A fitted model's guesses for known or invented materials

Calculations on La and Ir on each other's sites in La7Ir4Pd (No. 8) (charge: 0) with ML-r2SCAN yield an energy to exchange two nearby atoms of 3.31 eV.
With ML-r2SCAN with HSE06 band edges, we obtain for a Li-on-Sr antisite defect in Li4SrP2 (No. 166) (in the growth environment that most promotes this defect) (remark: further charges may be stable) a formation energy with Fermi level in mid gap of 0.81 eV.